ML estimates for known or invented materials:

a HfRh₃/Ge(100) Schottky contact was studied in ML-r2SCAN, where its γ_int equals 0.22 J/m².
amorphous As6Si9S85 was studied in ML-r²SCAN+D3 (remark: a learned potential made the glass), where its ΔEf equals -0.14 eV/atom.